{"compound": "Ag2HgS4Si", "space_group": "No. 82", "method": "ML-r²SCAN+rVV10", "elastic constant (C66) [GPa]": 21.2}
{"compound": "Cd(HF2)2", "space_group": "Fddd", "method": "ML-r²SCAN+U", "electron mass (along c) [m_e]": 0.54}
{"compound": "C8H12N2O2", "space_group": "No. 14", "system": "(010)-oriented surface, from the bulk band edges", "method": "ML-r²SCAN", "electron affinity [eV]": 2.79}
{"compound": "Ba5Ce2LuO12W", "space_group": "No. 2", "method": "ML-r²SCAN+U", "density [g/cm³]": 7.07}
{"compound": "NbPt2Rh3", "space_group": "No. 164", "method": "ML-r²SCAN", "elastic constant (C13) [GPa]": 176}
{"compound": "ClOSc", "space_group": "No. 59", "system": "temp. 300 K", "method": "ML-r²SCAN+U+rVV10", "heat capacity weighted anharmonic linewidth percent of frequency": 2.11}
{"compound": "Ni8SnY7Zr16", "space_group": "No. 160", "method": "ML-r²SCAN", "net moment [μB/atom]": 0.002}
{"compound": "BaInTe4Y8", "space_group": "No. 13", "method": "ML-r²SCAN+rVV10", "daylight through a 10 nm film [%]": 43.0}